Estimates, from a fitted model

# ML-estimated lattice constant c [Å]; ML-estimated Debye characteristic temperature [K]
P4/nmm YCoAsO 8.26, 362
R-3m BaNa2W2O8 19.61, 290
I4/mcm Ti4CrTe2 5.58, 287
R-3 ZnTiF6 14.76, 375
P4/nmm MnPOs 4.106, 376
I-4 AgCuIn2S4 11.42, 238
P6/mmm La2SnCo9 6.83, 280
P4/nmm CaZnPF 9.63, 429